Estimates from a network trained on simulations (not first-principles results).

orthorhombic Sc2Se3(001)/tetragonal BAsO4(100) | ML-r2SCAN+rVV10 with HSE06 band edges | valence band offset of the film with respect to the substrate: 5.60 eV
In0.9375Al0.0625As0.9375Sb0.0625/In0.5625Ga0.4375As0.875Sb0.125 heterojunction (substrate: In0.125Al0.875Sb(001)) | ML-HSE06+SOC (remark: this method failed a lab check) | conduction band offset of the second layer with respect to the first layer: -0.02 eV